Surrogate-model predictions

| Crystal | Functional | Remark | Work of separation [J/m²] |
|---|---|---|---|
| Pm-3m MgAu(110) on Pm-3m Ca3BiN(110) | ML-r2SCAN+rVV10 | this method failed a lab check: work of separation | 0.81 |
| Ru-terminated caesium chloride-type RuSi(111)–Pt3Sn(111) interface | ML-r2SCAN+rVV10 | this method has passed no lab check, and failed one on pairs that react | 3.1 |